Rough figures, taken from calculations and perturbed at random.

The entry for Hg0.625Mg0.375Te/Hg0.0625Mg0.9375Te on CdTe(001) records the approximate HSE06 + SOC ΔEv (Hg0.625Mg0.375Te relative to Hg0.0625Mg0.9375Te) as about 0.52 eV.
Here the ΔEv (GaAs relative to GaP0.625Sb0.375) for GaAs/GaP0.625Sb0.375 on GaAs(110) is given by approximate HSE06 + SOC as -0.09 eV.
Turning to the ZnS1−xTex (x = 0.1875)–ZnxMg1−xS (x = 0.6875) heterointerface, pseudomorphic on Zn0.6875Mg0.3125S(110), the approximate HSE06 + SOC ΔEv (ZnS0.8125Te0.1875 relative to Zn0.6875Mg0.3125S) amounts to about 0.97 eV.
We report the approximate HSE06 + SOC ΔEv (In0.0625Ga0.9375Sb relative to Al0.5625Ga0.4375Sb) for the InxGa1−xSb (x = 0.0625)–AlxGa1−xSb (x = 0.5625) heterointerface, pseudomorphic on AlAs0.0625Sb0.9375(001) as about 0.4 eV.
Modelling the Cd0.875Mg0.125S0.9375Te0.0625–Zn0.6875Mg0.3125Se0.5625Te0.4375 heterointerface, pseudomorphic on Hg0.4375Cd0.5625S(001) with approximate HSE06 + SOC, one finds that the ΔEv (Cd0.875Mg0.125S0.9375Te0.0625 relative to Zn0.6875Mg0.3125Se0.5625Te0.4375) is about -0.45 eV.
Method: approximate dielectric-dependent hybrid + SOC; property: ΔEv (β-Al0.5In0.25Ga1.25O3 relative to β-Al0.75Ga1.25O3); structure: the β-Al0.5In0.25Ga1.25O3–β-(AlxGa1−x)2O3 (x = 0.375) heterointerface, pseudomorphic on β-Al0.5In0.25Ga1.25O3(010) (remark: this method failed a lab check: barrier for holes); value: 0.03 eV.
The short answer is that the approximate HSE06 + SOC ΔEv (InP relative to Al0.5Ga0.5P0.25Sb0.75) for the InP–Al0.5Ga0.5P0.25Sb0.75 heterointerface, pseudomorphic on InP(001) is -0.8 eV.
